{"formula": "tetragonal BaTiO₃(110) grown on layered LiNbO₂(0001)", "xc": "ML-r²SCAN+rVV10", "remark": "this method failed a lab check", "W_sep [J m-2]": 0.98}
{"formula": "cubic LiCl(100) grown on rock-salt TbN(100)", "xc": "ML-r²SCAN+rVV10", "remark": "this method failed a lab check", "W_sep [J m-2]": 0.51}
{"formula": "cubic TiN(100) grown on cubic ZnS(111)A", "xc": "ML-r²SCAN+rVV10", "remark": "this method failed a lab check", "W_sep [J m-2]": 0.87}
{"formula": "Pmmn Cu3Al(001) on Pm-3m RuAl(100)", "xc": "ML-r²SCAN+rVV10", "remark": "this method failed a lab check", "W_sep [J m-2]": 4.79}
{"formula": "tetragonal Li₂CN₂(101) grown on monoclinic Nb₂O₅(100)", "xc": "ML-r²SCAN+rVV10", "remark": "this method failed a lab check", "W_sep [J m-2]": 0.83}
{"formula": "D03 Fe₃Al(111) grown on monoclinic CuNbO₃(110)", "xc": "ML-r²SCAN+rVV10", "remark": "this method failed a lab check", "W_sep [J m-2]": 2.42}
{"formula": "fcc Au(100) grown on rhombohedral Bi₄Se₃(0001)", "xc": "ML-r²SCAN+rVV10", "remark": "this method failed a lab check", "W_sep [J m-2]": 1.00}
{"formula": "rhombohedral KLuS₂(101̄4) grown on trigonal La₂O₃(011̄1)", "xc": "ML-r²SCAN+rVV10", "remark": "this method failed a lab check", "W_sep [J m-2]": 1.01}
{"formula": "cubic SrF₂(110) grown on monoclinic Cu₂GeS₃(010)", "xc": "ML-r²SCAN+rVV10", "remark": "this method failed a lab check", "W_sep [J m-2]": 0.71}
{"formula": "orthorhombic SiSe₂(110) grown on cubic CeO₂(110)", "xc": "ML-r²SCAN+rVV10", "remark": "this method failed a lab check", "W_sep [J m-2]": 0.29}
{"formula": "cubic TiN(100) grown on skutterudite CoSb₃(110)", "xc": "ML-r²SCAN+rVV10", "remark": "this method failed a lab check", "W_sep [J m-2]": 1.19}
{"formula": "cubic TiN(100) grown on cubic GaAs(110)", "xc": "ML-r²SCAN+rVV10", "remark": "this method failed a lab check", "W_sep [J m-2]": 0.78}
{"formula": "Fm-3m TiN(100) on Cmmm BiTi8O7(010)", "xc": "ML-r²SCAN+rVV10", "remark": "this method failed a lab check", "W_sep [J m-2]": 2.09}
{"formula": "Fm-3m RbCl(100) on P63mc CdS(11-20)", "xc": "ML-r²SCAN+rVV10", "remark": "this method failed a lab check", "W_sep [J m-2]": 0.29}
{"formula": "Fm-3m CaSe(100) on R-3m RbNdO2(10-14)", "xc": "ML-r²SCAN+rVV10", "remark": "this method failed a lab check", "W_sep [J m-2]": 0.60}
{"formula": "P63/mmc Re(0001) on P63/mmc BN(0001)", "xc": "ML-r²SCAN+rVV10", "remark": "this method failed a lab check", "W_sep [J m-2]": 0.62}
{"formula": "Pnma CaZrO3(100) on Imm2 SrSi6N8(100)", "xc": "ML-r²SCAN+rVV10", "remark": "this method failed a lab check", "W_sep [J m-2]": 2.98}
{"formula": "hexagonal Ta₂AlC(0001) grown on orthorhombic Bi₂SiO₅(110)", "xc": "ML-r²SCAN+rVV10", "remark": "this method failed a lab check", "W_sep [J m-2]": 3.17}
{"formula": "rutile IrO₂(101) grown on monoclinic ScAl₃N₄(010) [wurtzite (11-20)]", "xc": "ML-r²SCAN+rVV10", "remark": "this method failed a lab check", "W_sep [J m-2]": 2.84}
{"formula": "orthorhombic PdF₄(100) grown on hexagonal GaS(0001)", "xc": "ML-r²SCAN+rVV10", "remark": "this method failed a lab check", "W_sep [J m-2]": 0.50}
{"formula": "cubic KMgF₃(100) grown on trigonal MgO₂H₂(0001)", "xc": "ML-r²SCAN+rVV10", "remark": "this method failed a lab check", "W_sep [J m-2]": 0.68}
{"formula": "cubic NaCl(100) grown on hcp Er(0001), fit 3", "xc": "ML-r²SCAN+rVV10", "remark": "this method failed a lab check", "W_sep [J m-2]": 0.69}
{"formula": "α-Pt₂Si(101) grown on tetragonal FePt(101)", "xc": "ML-r²SCAN+rVV10", "remark": "this method failed a lab check", "W_sep [J m-2]": 3.15}
{"formula": "R3m GeTe(11-20) on Pnma Bi2S3(100)", "xc": "ML-r²SCAN+rVV10", "remark": "this method failed a lab check", "W_sep [J m-2]": 0.35}
{"formula": "cubic KCl(100) grown on tetragonal PtS(001), fit 2", "xc": "ML-r²SCAN+rVV10", "remark": "this method failed a lab check", "W_sep [J m-2]": 0.26}
{"formula": "hexagonal TaSi₂(101̄1) grown on orthorhombic Gd₃NbO₇(010)", "xc": "ML-r²SCAN+rVV10", "remark": "this method failed a lab check", "W_sep [J m-2]": 1.17}
{"formula": "tetragonal ZrO₂(001) grown on cubic PbS(100)", "xc": "ML-r²SCAN+rVV10", "remark": "this method failed a lab check", "W_sep [J m-2]": 0.55}
{"formula": "tetragonal Zn₃P₂(001) grown on trigonal Pr₂O₂S(0001)", "xc": "ML-r²SCAN+rVV10", "remark": "this method failed a lab check", "W_sep [J m-2]": 0.78}
{"formula": "cubic MgSe₂(110) grown on monoclinic Sr₂Ru₃O₁₀(110)", "xc": "ML-r²SCAN+rVV10", "remark": "this method failed a lab check", "W_sep [J m-2]": 1.43}
{"formula": "P2/c ScNbO4(010) on P3221 SiO2(10-11), fit 2", "xc": "ML-r²SCAN+rVV10", "remark": "this method failed a lab check", "W_sep [J m-2]": 2.37}
{"formula": "hexagonal CdS(112̄0) grown on hexagonal MoTe₂(0001)", "xc": "ML-r²SCAN+rVV10", "remark": "this method failed a lab check", "W_sep [J m-2]": 0.28}
{"formula": "hexagonal Ru(0001) grown on Mo₂Se(001) (P4/nmm)", "xc": "ML-r²SCAN+rVV10", "remark": "this method failed a lab check", "W_sep [J m-2]": 1.74}